Surrogate-model predictions

P213 PtAl(100) on Pm-3m TmAu(100) was studied in ML-r2SCAN+rVV10, where its work of separation equals 3.43 J/m².

Within ML-r2SCAN+rVV10, MnIr(112) deposited on Fe4N(111) is found to have a work of separation of 4.36 J/m².

Within ML-r2SCAN+rVV10, HfTe5(010) deposited on Ta(110) is found to have a work of separation of 1.97 J/m².

Within ML-r2SCAN+rVV10, ScNi2(111) deposited on Rh(111) is found to have a work of separation of 4.76 J/m².

a Mg(0001) coating on Ti2N(110) (anti-rutile type) was studied in ML-r2SCAN+rVV10 (remark: this method has passed no lab check, and failed one on pairs that react), where its work of separation equals 2.2 J/m².

a TiAl(101) coating on MgAl2O4(001) (spinel type) was studied in ML-r2SCAN+rVV10 (remark: this method failed a lab check: a work of adhesion's change between two substrates), where its work of separation equals 0.82 J/m².

Within ML-r2SCAN+rVV10, orthorhombic perovskite BaTiO3(010) deposited on CaP(10-10) is found to have a work of separation of 1.28 J/m².

WSi2(110) deposited on Ag2ZnSnS4(001) was studied in ML-r2SCAN+rVV10 (remark: this method failed a lab check: work of separation), where its work of separation equals 1.27 J/m².

C2/m Ni3Sn4(20-1) on I41/amd TbPO4(100) was studied in ML-r2SCAN+rVV10 (remark: this method failed a lab check: work of separation), where its work of separation equals 0.55 J/m².

Within ML-r2SCAN+rVV10, CoSi2(111) deposited on Hf(10-11) is found to have a work of separation of 4.1 J/m².

Within ML-r2SCAN+rVV10, Nb3Si2(110) deposited on ThTe(110) is found to have a work of separation of 2.59 J/m².

Within ML-r2SCAN+rVV10, NdTe(100) deposited on HfSi2(010) is found to have a work of separation of 1.88 J/m².

Within ML-r2SCAN+rVV10, Ba(110) on YB2(10−11) (aluminium diboride structure) (remark: this method has passed no lab check, and failed one on pairs that react) is found to have a work of separation of 1.41 J/m².

P63/mmc Ta4AlC3(0001) on Pm-3n Nb3Au(100) was studied in ML-r2SCAN+rVV10, where its work of separation equals 4.8 J/m².

NiGe(001) deposited on Pt(100) was studied in ML-r2SCAN+rVV10, where its work of separation equals 4.12 J/m².

Within ML-r2SCAN+rVV10, Mg2Ge(111) deposited on Nd2O2Te(103) is found to have a work of separation of 0.83 J/m².